Properties predicted by machine learning (not calculations)

When amorphous yttrium tellurium tungsten oxide (Te/(Y+Te+W) = 0.37, W/(Y+Te+W) = 0.21) is calculated with ML-r2SCAN with HSE06's shift (remark: a learned potential made the glass; this method failed a lab check), the estimated Tauc gap is 3.94 eV.
When NiSb2 on GaSb(001) is calculated with ML-DFT (r2SCAN), the interface energy is 0.75 J/m².
We ran ML-HSE06 + SOC on the InAlP (In fraction 0.3125)/In₀.₄₃₇₅Al₀.₀₆₂₅Ga₀.₅P heterojunction, pseudomorphic on GaP(001) (remark: this method failed a lab check) and found that its hole barrier from the first layer into the second is -0.36 eV.
When the (150) face of orthorhombic LuMgCo [Cmcm, #63] is calculated with ML-DFT (r2SCAN), the surface energy is 1.21 J/m².
We ran ML-HSE06 + SOC on the aluminum phosphide/InGaAs (In fraction 0.3125) heterojunction, pseudomorphic on In₀.₃₇₅Al₀.₆₂₅As(001) (remark: this method failed a lab check) and found that its electron barrier from the first layer into the second is -0.12 eV.
We ran ML-hybrid DFT (HSE06) on O vacancy in Na2CO3 [C2/c] (remark: further charges may be stable) and found that its transition level above valence band (+1/0) is 2.40 eV.
When a dilute solid solution of aluminum in A15 W is calculated with ML-DFT (r2SCAN), the heat of solution from its element is 0.01 eV.
We ran ML-r2SCAN+rVV10 on amorphous Si65Al24Cu11 oxynitride with 22% N (remark: a learned potential made the glass) and found that its density is 2.84 g/cm³.
When an YPd₃/gallium phosphide (001) Schottky junction is calculated with ML-DFT (r2SCAN), the interface energy is 0.27 J/m².
When the (112̄0) face of rhombohedral Ce₄Te₃Se₃ [R3m, #160] is calculated with ML-RPBE, the adsorption energy of H by RPBE is -0.07 eV.
When P4/mmm NbIr(100) on R-3m Bi2Te2S(0001) is calculated with ML-r2SCAN+rVV10 with HSE06 band edges (remark: this method failed a lab check), the electron barrier is -0.59 eV.
When orthorhombic Hf₃NiIr₂ZnAl₂ [Amm2, #38] is calculated with ML-DFT (r2SCAN), the plasma frequency is 3.43 eV.